Within ML-HSE06+SOC, In0.5625Ga0.4375P/GaAs0.8125Sb0.1875 on GaAs(001) (remark: this method failed a lab check) is found to have an Ev(In0.5625Ga0.4375P) - Ev(GaAs0.8125Sb0.1875) of -0.74 eV.

Within ML-HSE06+SOC, the interface of In0.8125Al0.1875As0.5P0.5 with AlAs0.5625Sb0.4375 (substrate: InAs0.5625Sb0.4375(001)) (remark: this method failed a lab check) is found to have an Ev(In0.8125Al0.1875As0.5P0.5) - Ev(AlAs0.5625Sb0.4375) of -0.13 eV.

Within ML-HSE06+SOC, the interface of Hg0.6875Zn0.3125Se with InAs (substrate: Ge(110)) (remark: this method failed a lab check) is found to have an Ev(Hg0.6875Zn0.3125Se) - Ev(InAs) of -0.41 eV.

Within ML-HSE06+SOC, the interface of AlSb with In0.125Al0.125Ga0.75Sb (substrate: InP(001)) (remark: this method failed a lab check) is found to have an Ev(AlSb) - Ev(In0.125Al0.125Ga0.75Sb) of -0.45 eV.

the interface of InAs0.0625P0.9375 with GaAs (substrate: GaAs(110)) was studied in ML-HSE06+SOC (remark: this method failed a lab check), where its Ev(InAs0.0625P0.9375) - Ev(GaAs) equals -0.16 eV.

Within ML-HSE06+SOC, the interface of Zn0.8125Cd0.1875Se with In0.25Al0.25Ga0.5As0.9375Sb0.0625 (substrate: In0.81Al0.19As(001)) (remark: this method failed a lab check) is found to have an Ev(Zn0.8125Cd0.1875Se) - Ev(In0.25Al0.25Ga0.5As0.9375Sb0.0625) of -0.77 eV.

Within ML-HSE06+SOC, the interface of Si0.78125Ge0.21875 with Si0.8125Ge0.1875 (substrate: In0.5625Ga0.4375P(001)) (remark: this method failed a lab check) is found to have an Ev(Si0.78125Ge0.21875) - Ev(Si0.8125Ge0.1875) of 0.02 eV.

Within ML-HSE06+SOC, the interface of In0.375Ga0.625As0.25P0.75 with AlAs0.3125P0.6875 (substrate: GaAs(001)) (remark: this method failed a lab check) is found to have an Ev(In0.375Ga0.625As0.25P0.75) - Ev(AlAs0.3125P0.6875) of 0.46 eV.

the interface of In0.1875Ga0.8125As0.6875Sb0.3125 with In0.1875Al0.8125As0.75Sb0.25 (substrate: InP(001)) was studied in ML-HSE06+SOC (remark: this method failed a lab check), where its Ev(In0.1875Ga0.8125As0.6875Sb0.3125) - Ev(In0.1875Al0.8125As0.75Sb0.25) equals 0.45 eV.

Within ML-HSE06+SOC, the interface of AlAs0.0625Sb0.9375 with In0.6875Ga0.3125As0.4375Sb0.5625 (substrate: InAs(110)) (remark: this method failed a lab check) is found to have an Ev(AlAs0.0625Sb0.9375) - Ev(In0.6875Ga0.3125As0.4375Sb0.5625) of -0.32 eV.

Within ML-HSE06+SOC, the interface of GaAs0.375Sb0.625 with Al0.5Ga0.5As0.75Sb0.25 (substrate: GaAs(001)) (remark: this method failed a lab check) is found to have an Ev(GaAs0.375Sb0.625) - Ev(Al0.5Ga0.5As0.75Sb0.25) of 0.66 eV.

Within ML-HSE06+SOC, the interface of AlAs0.3125P0.6875 with Zn0.6875Mg0.3125Se (substrate: Al0.875Ga0.125Sb(001)) (remark: this method failed a lab check) is found to have an Ev(AlAs0.3125P0.6875) - Ev(Zn0.6875Mg0.3125Se) of 0.60 eV.

Within ML-HSE06+SOC, the interface of InAs0.375P0.625 with Cd0.1875Mg0.8125Se (substrate: InP(001)) (remark: this method failed a lab check) is found to have an Ev(InAs0.375P0.625) - Ev(Cd0.1875Mg0.8125Se) of 1.33 eV.

the interface of Si0.15625Ge0.84375 with Ge (substrate: InP(001)) was studied in ML-HSE06+SOC (remark: this method failed a lab check), where its Ev(Si0.15625Ge0.84375) - Ev(Ge) equals -0.06 eV.

the interface of Si0.625Ge0.375 with Zn0.6875Cd0.3125S (substrate: Si0.5Ge0.5(001)) was studied in ML-HSE06+SOC (remark: this method failed a lab check), where its Ev(Si0.625Ge0.375) - Ev(Zn0.6875Cd0.3125S) equals 1.51 eV.

the interface of InAs with InAs0.8125Sb0.1875 (substrate: GaSb(001)) was studied in ML-HSE06+SOC (remark: this method failed a lab check), where its Ev(InAs) - Ev(InAs0.8125Sb0.1875) equals -0.21 eV.

Si0.4375Sn0.5625/Si0.90625Sn0.09375 on Ge(110) was studied in ML-HSE06+SOC (remark: this method failed a lab check), where its Ev(Si0.4375Sn0.5625) - Ev(Si0.90625Sn0.09375) equals 0.58 eV.

the interface of GaAs0.9375P0.0625 with GaAs0.625P0.375 (substrate: GaAs0.5P0.5(110)) was studied in ML-HSE06+SOC (remark: this method failed a lab check), where its Ev(GaAs0.9375P0.0625) - Ev(GaAs0.625P0.375) equals 0.22 eV.

Within ML-HSE06+SOC, the interface of MgSe0.4375Te0.5625 with In0.25Al0.75Sb (substrate: InP(110)) (remark: this method failed a lab check) is found to have an Ev(MgSe0.4375Te0.5625) - Ev(In0.25Al0.75Sb) of -1.67 eV.

the interface of GaSb with MgSe (substrate: InP(001)) was studied in ML-HSE06+SOC (remark: this method failed a lab check), where its Ev(GaSb) - Ev(MgSe) equals 2.54 eV.

the interface of In0.1875Al0.6875Ga0.125As0.3125P0.6875 with Ge (substrate: GaAs(001)) was studied in ML-HSE06+SOC (remark: this method failed a lab check), where its Ev(In0.1875Al0.6875Ga0.125As0.3125P0.6875) - Ev(Ge) equals -1.26 eV.

Al0.375Ga0.625As/ZnSe on GaAs0.125P0.875(001) was studied in ML-HSE06+SOC (remark: this method failed a lab check), where its Ev(Al0.375Ga0.625As) - Ev(ZnSe) equals 0.79 eV.

Within ML-HSE06+SOC, the interface of In0.4375Al0.25Ga0.3125As0.5P0.5 with Si0.75Ge0.25 (substrate: Si0.71875Ge0.28125(001)) (remark: this method failed a lab check) is found to have an Ev(In0.4375Al0.25Ga0.3125As0.5P0.5) - Ev(Si0.75Ge0.25) of -0.02 eV.

Within ML-HSE06+SOC, the interface of Zn0.1875Cd0.8125Se with Al0.8125Ga0.1875As0.125P0.875 (substrate: ZnTe(001)) (remark: this method failed a lab check) is found to have an Ev(Zn0.1875Cd0.8125Se) - Ev(Al0.8125Ga0.1875As0.125P0.875) of -0.52 eV.

Within ML-HSE06+SOC, ZnO/In0.125Al0.875N on In0.1875Ga0.8125N(0001) (remark: this method failed a lab check) is found to have an Ev(ZnO) - Ev(In0.125Al0.875N) of 0.38 eV.

Within ML-HSE06+SOC, Sn0.8125Ge0.1875/Si0.5Ge0.5 on Ge(001) (remark: this method failed a lab check) is found to have an Ev(Sn0.8125Ge0.1875) - Ev(Si0.5Ge0.5) of 0.77 eV.

Within ML-HSE06+SOC, the interface of Al0.6875Ga0.3125N with In0.125Al0.25Ga0.625N (substrate: AlN(0001)) (remark: this method failed a lab check) is found to have an Ev(Al0.6875Ga0.3125N) - Ev(In0.125Al0.25Ga0.625N) of -0.66 eV.

Within ML-HSE06+SOC, ZnTe/Al0.6875Ga0.3125As on AlSb(110) (remark: this method failed a lab check) is found to have an Ev(ZnTe) - Ev(Al0.6875Ga0.3125As) of -0.10 eV.

the interface of ZnTe with In0.375Al0.625As0.75Sb0.25 (substrate: AlAs(110)) was studied in ML-HSE06+SOC (remark: this method failed a lab check), where its Ev(ZnTe) - Ev(In0.375Al0.625As0.75Sb0.25) equals 0.01 eV.

the interface of Si0.25Ge0.65625Sn0.09375 with Si0.4375Ge0.5625 (substrate: Ge0.9375Sn0.0625(110)) was studied in ML-HSE06+SOC (remark: this method failed a lab check), where its Ev(Si0.25Ge0.65625Sn0.09375) - Ev(Si0.4375Ge0.5625) equals 0.15 eV.

Within ML-HSE06+SOC, AlSb/In0.1875Al0.125Ga0.6875Sb on GaSb(001) (remark: this method failed a lab check) is found to have an Ev(AlSb) - Ev(In0.1875Al0.125Ga0.6875Sb) of -0.45 eV.

Within ML-HSE06+SOC, the interface of In0.5625Al0.125Ga0.3125As with In0.3125Al0.6875P (substrate: In0.625Al0.375As(001)) (remark: this method failed a lab check) is found to have an Ev(In0.5625Al0.125Ga0.3125As) - Ev(In0.3125Al0.6875P) of 0.42 eV.